ML-r2SCAN+rVV10 gives the CuZn (110)–MgF2 (101) (rutile structure) interface (remark: this method failed a lab check) a work of separation of 0.44 J/m².
ML-r2SCAN+rVV10 predicts that the Hf (0001)–La2O3 (0001) (A-type sesquioxide structure) interface (remark: this method failed a lab check) has a work of separation of 1.75 J/m².
ML-r2SCAN+rVV10 predicts that the RuAl (110)–Pd2Si (11−21) (Fe2P structure) interface (remark: this method failed a lab check) has a work of separation of 3.56 J/m².
ML-r2SCAN+rVV10 gives Cu3Au(111) on V2C(111) (ζ-Fe2N structure) (remark: this method failed a lab check) a work of separation of 3.02 J/m².
ML-r2SCAN+rVV10 gives Sb(0001) on La2SiO5(100) (X1 oxyorthosilicate structure) (remark: this method failed a lab check) a work of separation of 0.38 J/m².
ML-r2SCAN+rVV10 predicts that the Y (0001)–Zr-terminated CaZrO3 (010) (orthorhombic perovskite structure) interface (remark: this method failed a lab check) has a work of separation of 2.06 J/m².
ML-r2SCAN+rVV10 gives Mg(0001) on Sr-ended SrMoO3(001) (cubic perovskite structure) (remark: this method failed a lab check) a work of separation of 0.86 J/m².
ML-r2SCAN+rVV10 gives the CuAu (101)–Ti2N (111) (anti-rutile structure) interface (remark: this method failed a lab check) a work of separation of 2.70 J/m².
ML-r2SCAN+rVV10 predicts that the NiAl (110)–Y2SiO5 (001) (X2 oxyorthosilicate structure) interface (remark: this method failed a lab check) has a work of separation of 1.10 J/m².
ML-r2SCAN+rVV10 predicts that Cu(001) on Ga2O3(100) (β-gallia structure) (remark: this method failed a lab check) has a work of separation of 0.88 J/m².
ML-r2SCAN+rVV10 predicts that Au(001) on ThO2(111) (fluorite structure) (remark: this method failed a lab check) has a work of separation of 0.84 J/m².
ML-r2SCAN+rVV10 predicts that the NiAl (110)–Ti-terminated PbTiO3 (100) (tetragonal perovskite structure) interface (remark: this method failed a lab check) has a work of separation of 1.27 J/m².
ML-r2SCAN+rVV10 gives Tl(0001) on CaO(110) (rock salt structure) (remark: this method failed a lab check) a work of separation of 0.91 J/m².
ML-r2SCAN+rVV10 gives the V (110)–MoN (0001) (δ-MoN structure) interface (remark: this method failed a lab check) a work of separation of 5.82 J/m².
ML-r2SCAN+rVV10 predicts that the Sn (100)–Sn-terminated SrSnO3 (010) (orthorhombic perovskite structure) interface (remark: this method failed a lab check) has a work of separation of 1.05 J/m².
ML-r2SCAN+rVV10 predicts that the K (110)–SiO2 (0001) (quartz structure) interface (remark: this method failed a lab check) has a work of separation of 0.19 J/m².
ML-r2SCAN+rVV10 predicts that the Cr (110)–MoO2 (−101) (tugarinovite structure) interface (remark: this method failed a lab check) has a work of separation of 3.04 J/m².
ML-r2SCAN+rVV10 predicts that the Ti (0001)–PbF2 (111) (fluorite structure) interface (remark: this method failed a lab check) has a work of separation of 2.86 J/m².
ML-r2SCAN+rVV10 gives Tl(0001) on RuO2(110) (rutile structure) (remark: this method failed a lab check) a work of separation of 1.50 J/m².
ML-r2SCAN+rVV10 gives the TiN (001)–BaWO4 (001) (scheelite structure) interface (remark: this method failed a lab check) a work of separation of 0.73 J/m².
ML-r2SCAN+rVV10 gives Ag(001) on ZnGa2O4(001) (spinel structure) (remark: this method failed a lab check) a work of separation of 0.99 J/m².
ML-r2SCAN+rVV10 gives the Ru (0001)–Si-terminated Mo5Si3 (110) (W5Si3 structure) interface (remark: this method failed a lab check) a work of separation of 4.41 J/m².
ML-r2SCAN+rVV10 predicts that the Mo (110)–B-terminated NbB2 (0001) (aluminium diboride structure) interface (remark: this method failed a lab check) has a work of separation of 5.53 J/m².
ML-r2SCAN+rVV10 gives the Li (110)–ZrSi (210) (FeB structure) interface (remark: this method failed a lab check) a work of separation of 1.74 J/m².
ML-r2SCAN+rVV10 gives the In (101)–MoO2 (−101) (tugarinovite structure) interface (remark: this method failed a lab check) a work of separation of 0.67 J/m².
ML-r2SCAN+rVV10 predicts that the Li (110)–GeO2 (110) (rutile structure) interface (remark: this method failed a lab check) has a work of separation of 2.65 J/m².
ML-r2SCAN+rVV10 predicts that the Co (0001)–C (001) (diamond structure) interface (remark: this method failed a lab check) has a work of separation of 3.77 J/m².
ML-r2SCAN+rVV10 predicts that the Co (0001)–MoC (10−11) (tungsten carbide structure) interface (remark: this method failed a lab check) has a work of separation of 3.94 J/m².
ML-r2SCAN+rVV10 predicts that the Au (111)–B-terminated ScB2 (0001) (aluminium diboride structure) interface (remark: this method failed a lab check) has a work of separation of 2.90 J/m².
ML-r2SCAN+rVV10 predicts that the TiN (001)–BeAl2O4 (100) (olivine structure) interface (remark: this method failed a lab check) has a work of separation of 1.34 J/m².
ML-r2SCAN+rVV10 predicts that the Al (001)–SiO2 (100) (rutile structure) interface (remark: this method failed a lab check) has a work of separation of 0.19 J/m².
ML-r2SCAN+rVV10 predicts that the AgMg (110)–ZrO2-terminated BaZrO3 (001) (cubic perovskite structure) interface (remark: this method failed a lab check) has a work of separation of 1.03 J/m².